Rough figures, taken from calculations and perturbed at random.

For Ga migration by the vacancy mechanism in BeO (P63mc, wurtzite, on Be's site, paired with a vacancy of Be, charge -1), the max. E_TS over solute jumps expected from approximate r²SCAN is about 1.03 eV.
For Si migration by the vacancy mechanism in TiO2 (I41/amd, anatase, on Ti's site, paired with a vacancy of Ti, charge -4), the approximate HSE max. E_TS over solute jumps is about 1.30 eV.
Question: For C migration by the vacancy mechanism in Y2O3 (Ia-3, bixbyite, on O's site, paired with a vacancy of O, charge 0), what is the max. E_TS over solute jumps in approximate r²SCAN? Answer: 2.70 eV.
System: diffusion of Zn-site In via Zn vacancies in zinc blende ZnSe (q = -1); functional: approximate HSE; max. E_TS over solute jumps: about 1.20 eV.
The approximate r²SCAN functional places the max. E_TS over solute jumps for diffusion of Co-site Mo via Co vacancies in fluorite-type CoSi2 at about 2.4 eV.
Note that the approximate HSE max. E_TS over solute jumps for diffusion of O-site F via O vacancies in zircon-type HfSiO4 (q = +1) is 4.2 eV.
The max. E_TS over solute jumps for diffusion of O-site Cl via O vacancies in rutile GeO2 (q = +1), according to approximate HSE, is 3.3 eV.
Going by approximate r²SCAN, the max. E_TS over solute jumps for Sc migration by the vacancy mechanism in ZnSe (F-43m, zinc-blende, on Zn's site, paired with a vacancy of Zn, charge -1) should be 0.47 eV.
For diffusion of Zn-site Ga via Zn vacancies in zinc blende ZnSe (q = -1), we find the approximate r²SCAN max. E_TS over solute jumps to be 1.44 eV.
